Within ML-r2SCAN, the Ba3 Hf2 N8 Ta2 (100) surface in C2/m is found to have a surface energy σ of 0.8 J/m².